# Machine-learning estimates for real and hypothetical materials (not calculations)

ML-r²SCAN predicts that the (010) surface of SmGdGa2O6 (space group Pmn21) (remark: 4f levels left out) has an ionization potential of 6.43 eV.

ML-r2SCAN+rVV10 predicts that the (010) surface of Zn3SeS2 (space group P-1) has an ionization potential of 6.24 eV.

ML-r²SCAN predicts that the (20-1) surface of SrLaY3Si3O13 (space group P21) has an ionization potential of 5.87 eV.

ML-r²SCAN predicts that the (001) KNp(SO4)2 surface (space group P-1) has an ionization potential of 4.27 eV.

ML-r²SCAN gives the (101) surface of CuAuInAlTe4 (space group I-4) an ionization potential of 5.05 eV.

ML-r²SCAN gives the (110) LiAl(SeO4)2 surface (space group P-4) an ionization potential of 8.57 eV.

ML-r2SCAN+rVV10 predicts that the (120) InBiP2 surface (space group Pna2_1) has an ionization potential of 4.88 eV.

ML-r²SCAN predicts that the (100) Ba3ZnO4 surface (space group Pmc2_1) has an ionization potential of 3.00 eV.